Surrogate-model predictions

crystal  symmetry  system  functional  result
diamond  -  V_C-N_i complex  ML-estimated HSE06  complex binding energy with E_F at mid-gap 6.15 eV
zinc-blende CdTe  F-43m  Ga at a site normally held by Cd adjacent to substitutional Be on the Cd site  surrogate HSE06  binding energy of the pair in charge state +1 0.04 eV
zinc-blende GaAs  -  N_As-Sc_Ga complex  ML-HSE06  pair binding energy for a Fermi level at mid-gap 0.54 eV
hexagonal La2O3  P-3m1  Zr-on-La substitution paired with the Zn-on-La substitution at nearest-neighbour distance  surrogate HSE06  binding energy (positive if they attract) (Fermi level at mid-gap) 0.47 eV